Surrogate-model predictions

Formula, Theory, Remark, Result
Ni3C(01-12) (R-3c)/YAlO3(110) (Pnma), surrogate r²SCAN+rVV10, this method failed a lab check: work of separation, ideal work of separation (W_sep) 1.76 J m-2
Co(0001) bonded to O-terminated PdCoO2(0001) (delafossite structure), surrogate r²SCAN+rVV10, "this method has passed no lab check, and failed one on pairs that react", separation work 3.41 J m-2
NiSb(10-10) (P63/mmc)/Ir2P(111) (Fm-3m), surrogate r²SCAN+rVV10, -, ideal work of separation (W_sep) 2 J m-2
LaOF(101) (P4/nmm)/AlP(110) (F-43m), surrogate r²SCAN+rVV10, -, ideal work of separation (W_sep) 1.15 J m-2
TiN(001) bonded to LaGaO3(120) (orthorhombic perovskite structure), surrogate r²SCAN+rVV10, this method failed a lab check: a work of adhesion's change between two substrates, separation work 1.18 J m-2
Im-3m Li(110) on Fm-3m Co2MnGe(110), surrogate r²SCAN+rVV10, -, ideal work of separation (W_sep) 2.16 J m-2
MgTe2(110) (Pa-3)/Lu2Sn2O7(110) (Fd-3m), surrogate r²SCAN+rVV10, -, ideal work of separation (W_sep) 0.97 J m-2
MgPd(111) (Pm-3m)/TiSi2(021) (Cmcm), surrogate r²SCAN+rVV10, -, ideal work of separation (W_sep) 3.03 J m-2